Predictions of a model fitted to DFT for real and hypothetical materials

With ML-r2SCAN with HSE06 band edges, we obtain for a F substitutional on O in O4 Sr1 W1 [I41/a, no. 88] (remark: further charges may be stable) a transition level above valence band (0/-1) of 5.44 eV.